Estimated by a model fitted to DFT

At the estimated HSE06 level, the first-neighbour pair formed by Sb occupying one Zn site and Ge occupying one Ga site in crystalline InGaZnO4, with Ga and Zn ordered in rows (remark: shallow levels aren't counted) shows a ε(+4/+3) − E_V of 1.76 eV.
According to ML-HSE06, C substituting for O adjacent to the Se_O substitutional defect in beta-Ga2O3 [C2/m] (remark: shallow levels aren't counted) has a transition level below conduction band (+4/+2) of 2.25 eV.
According to ML-predicted HSE06, a nearest-neighbor pair of interstitial Ni and a Be atom at an interstitial site in bixbyite Y2O3 has a binding energy (positive if they attract) (Be_i(+2) + Ni_i(+1) → Be_i–Ni_i(+3)) of -0.55 eV.
At the surrogate HSE06 level, the Cr interstitial as a nearest neighbour of the Co_i defect in HfO2 [Pca21] (remark: shallow levels aren't counted) shows a charge transition level (+6/+5) below the conduction band minimum of 4.92 eV.
According to surrogate HSE06, a complex of a N atom occupying an O site and a N_i interstitial in hexagonal La2O3 has an association energy for N_O(0) + N_i(+1) → N_O–N_i(+1) of 1.35 eV.
According to ML-HSE06, a complex of a boron substitutional on zinc and vanadium in an interstitial position in zincite (zinc monoxide) has a binding energy (positive if they attract) (Fermi level at mid-gap) of -0.25 eV.
At the estimated HSE06 level, the Ca_Si-S_O pair in α-quartz SiO2 [P3221] shows a binding energy of the +2 complex of 5.43 eV.
According to ML-estimated HSE06, Ca in place of one La atom beside Br on the O site in rhombohedral LaAlO3 (remark: shallow levels aren't counted) has an energy of the +2/0 transition above the valence band top of 0.58 eV.
According to estimated HSE06, a complex of Al at a Si site and substitutional In on the Hf sublattice in hafnon, HfSiO4 has a binding energy at E_F = the conduction band's bottom of -0.33 eV.
According to ML-predicted HSE06, Cl on C's site next to Sb on Si's site in 4H-SiC [P63mc] has a binding energy associated with Cl_C(0) + Sb_Si(+1) → Cl_C–Sb_Si(+1) of 0.72 eV.
According to ML-predicted HSE06, Ca on Zr's site next to Sn on Zr's site in monoclinic ZrO2 (remark: shallow levels aren't counted) has a position of the -2/-4 level above the VBM of 4.53 eV.
According to surrogate HSE06, the Si-on-S substitution and interstitial N on neighbouring sites in molybdenite (MoS2) [P63/mmc] (remark: shallow levels aren't counted) has a transition level for 0/-1 relative to the VBM of 0.86 eV.
At the ML-estimated HSE06 level, an extra Cu atom between lattice sites adjacent to Ca on the Sc sublattice in cubic Sc2O3 [Ia-3] (remark: shallow levels aren't counted) shows a location of ε(+1/0) above the valence band edge of 2.66 eV.
At the ML-predicted r2SCAN level, interstitial I diffusion in ZnSe [F-43m] (zinc-blende, charge -1) shows an activation energy for migration of 0.8 eV.
At the ML-estimated HSE06 level, a Cl atom occupying an O site next to interstitial N in α-SnO [P4/nmm] (remark: shallow levels aren't counted) shows a E_C − ε(+2/0) of 0.61 eV.
At the ML-predicted HSE06 level, a defect pair of beryllium at the boron position and interstitial vanadium in c-BN (remark: shallow levels aren't counted) shows an ε(+/2+) − E_v of 2.03 eV.
According to ML-HSE06, the 1NN complex of Hf on the Al sublattice with substitutional As on the O site in θ-Al2O3 has a neutral complex dissociation energy of 3.37 eV.
According to estimated HSE06, Cd on Al's site next to P on Al's site in wurtzite AlN has a defect-pair binding energy for Cd_Al(-1) + P_Al(+2) → Cd_Al–P_Al(+1) of 1.27 eV.
According to estimated HSE06, the Be-on-Si substitution paired with a single F atom replacing Si at nearest-neighbour distance in zinc-blende SiGe (an ordered alloy) has a binding energy (positive if they attract) (Be_Si(-2) + F_Si(+1) → Be_Si–F_Si(-1)) of 0.89 eV.
According to surrogate HSE06, a complex of a chlorine atom at an interstitial site and interstitial nitrogen in zircon-type ZrSiO4 (remark: shallow levels aren't counted) has a ε(+2/+1) referenced to the valence band edge of 2.14 eV.
According to estimated HSE06, Mn substituting for Ga directly beside Mn at a site normally held by Ga in wurtzite GaN has a binding energy of the complex formed via Mn_Ga(+1) + Mn_Ga(+1) → Mn_Ga–Mn_Ga(+2) of 0.15 eV.
According to ML-HSE06, a complex of Cl on the S sublattice and interstitial F at nearest-neighbour separation in 2H-WS2 [P63/mmc] has a binding energy for E_F pinned at the conduction band's bottom of 0.37 eV.
According to ML-estimated r2SCAN, Al substituting Nb and migrating via a Nb vacancy in Nb [Im-3m] (bcc) has a migration enthalpy of 1 eV.
At the surrogate r2SCAN level, the +4 state of Ge atom at an interstitial site in zinc-blende AlAs shows a diffusion barrier of 1.95 eV.
At the estimated HSE06 level, the complex formed by an interstitial vanadium atom and Ag at a substitutional site in diamond cubic Si [Fd-3m] shows a complex binding energy (energy cost of separating the pair) for neutral defects of 2.04 eV.
At the ML-predicted HSE06 level, interstitial Sr diffusion in InP [F-43m] (zinc-blende, charge +2) shows a hopping barrier for long-range diffusion of 1.38 eV.
At the ML-HSE06 level, the As_N substitutional defect directly beside Al substituting for Si in β-Si3N4 shows a E_B (neutral) of 1.3 eV.
According to surrogate r2SCAN, vacancy-assisted S on Si sites (with V_Si) in orthorhombic NiSi has an energy barrier for diffusion (excluding formation) of 1.47 eV.
According to surrogate HSE06, Ga occupying one C site with the Ga-on-C substitution as its nearest neighbour in diamond has a binding energy (positive if they attract) (between neutral defects) of 2.65 eV.
At the surrogate r2SCAN level, W migration by the interstitial mechanism in Y3Al5O12 [Ia-3d] (garnet, charge +6) shows a migration enthalpy of 2.28 eV.
According to ML-estimated HSE06, the Nb-on-Ti substitution in the first coordination shell of the Sc-on-Ti substitution in anatase (TiO2) (remark: shallow levels aren't counted) has a +1/0 charge-state transition energy above the VBM of 0.75 eV.
According to ML-predicted HSE06, one C atom in place of a host O atom next to the Cu monovacancy in cuprite (Cu2O) (remark: shallow levels aren't counted) has a +1/0 level, VBM-referenced of 0.59 eV.